At the ML-r2SCAN+rVV10 level, Fr$_{3}$CsLi$_{8}$I$_{12}$ (francium cesium lithium iodide) [P4/m] (at T = 300 K) shows a lattice thermal conductivity κ$_{pure}$ of isotopically pure material of 0.34 W/m-K.
At the ML-r2SCAN+rVV10 level, Zn$_{4}$Hg$_{4}$Mg$_{8}$TeS$_{15}$ [Cm] (temperature: 300) shows a lattice contribution to the thermal conductivity at 300 K (directional average, single isotope per element, r2SCAN + BTE) of 1.89 W/m-K.
According to ML-r²SCAN, CaAc$_{2}$O$_{4}$ (calcium actinium oxide) [Fd$\bar{3}$m] has a lattice contribution to the thermal conductivity at 300 K (directional average, single isotope per element, r2SCAN + BTE) of 6.8 W/m-K.
According to ML-r2SCAN+rVV10, FeSbS [P21/c] has a lattice contribution to the thermal conductivity at 300 K (directional average, single isotope per element, r2SCAN + BTE) of 20.1 W/m-K.
At the ML-r²SCAN level, HgCd2S3 [Cc] shows a lattice contribution to the thermal conductivity at 300 K (directional average, single isotope per element, r2SCAN + BTE) of 1.11 W/m-K.
At the ML-r2SCAN+U level, Co$_{2}$LaAs$_{3}$O$_{9}$ [I$\bar{4}$2m] (at T = 300 K) shows a lattice thermal conductivity κ$_{pure}$ of isotopically pure material of 1.73 W/m-K.
At the ML-r²SCAN level, BeGeN$_{2}$ [Pna2$_{1}$] (temperature: 300) shows a lattice contribution to the thermal conductivity at 300 K (directional average, single isotope per element, r2SCAN + BTE) of 80 W/m-K.
At the ML-r2SCAN+U level, RuBa$_{2}$O$_{2}$Se$_{2}$ [P$\bar{6}$m2] (at T = 300 K) shows a lattice thermal conductivity κ$_{pure}$ of isotopically pure material of 5.0 W/m-K.